Estimated by a model fitted to DFT

α-aluminum oxide, complex formed by Y on the Al site and Hf on the Al site by ML-HSE06 => binding energy (positive if they attract) (Fermi level at the conduction band's bottom) 0.9 eV
zinc-blende silicon carbide, complex formed by Co at an interstitial site and O on the C site by ML-HSE06 (remark: shallow levels aren't counted) => transition level above valence band (+3/+2) 0.73 eV